Estimates, from a fitted model

# ML-estimated band gap [electron-volts]; ML-estimated highest phonon frequency [wavenumbers]; ML-estimated low-frequency dielectric constant
cubic Cr$_2$MnSe$_4$ [Fd-3m, No. 227] 1.2 280 11.8
YRb$_2$B$_3$Sb$_2$O$_{12}$ 4.1 1200 8.7
monoclinic Ho$_4$Se$_3$Te$_4$ [C2/m, No. 12] 0.9 190 17.6
Ti$_2$GdRbTe$_4$Se$_2$ 0.14 290 23.5
Na$_{0.97}$Cs$_{0.03}$CdB$_3$O$_6$ 3.9 1500 6.7
AuAlBr$_4$ 3.5 430 5.3
Sr2P3Au4F25 3.3 850 4.93
cubic Ru$_2$Pr$_2$S$_7$ [Fd-3m, No. 227] 0.64 390 17.7
As$_8$H$_9$IO$_2$ 2.2 2100 8.3
AsRbS5Si 2.6 560 9.3
Ba$_2$GdTa$_{0.05}$Nb$_{0.95}$O$_6$ 4.0 770 44.0
Na1.968Ag0.082Mn0.98Sn0.99S4 [I-42m] 2.2 360 8.7
CsPb$_{0.12}$Sn$_{0.88}$I$_3$ 1.3 100 31.0
SnSmNaSe$_4$ 1.8 240 12.9
FIrN 1.4 790 10.9
MgBe2HgSe4 2.5 520 10.6
Mg0.34Zn0.66O 4.0 600 7.5
BiI$_{0.6}$Br$_{0.4}$ 0.15 140 24.7
K2EuMo2Te11 0.49 280 13.7
Cs$_{0.96}$Rb$_{0.04}$ZnSb 1.1 190 12.2
tetragonal SnNa$_2$MgSe$_4$ [I-42m, No. 121] 2.3 290 12.8
Ba0.06Cd0.94Se 1.8 200 10.2
Zn2CoN2 [P-3m1] 1.4 640 20.5
NaH$_3$S$_2$O$_6$ 6.7 2300 5.6
Gd$_{0.1}$La$_{1.9}$O$_3$ 5.5 530 19.7
zinc nitride fluoride (Zn$_2$NF) 3.3 640 10.1
GeCl$_3$ 4.9 410 5.9
Ba$_{0.93}$Sn$_{0.07}$Nb$_2$O$_6$ 3.4 920 55
AlBi0.5Se0.5 1.0 380 13.6
SnZr0.8Ti0.2Se3 0.9 280 40.5
DyTl2Fe2F9 3.3 520 11.0
Tb6Cr5In3Se21 0.8 270 17.3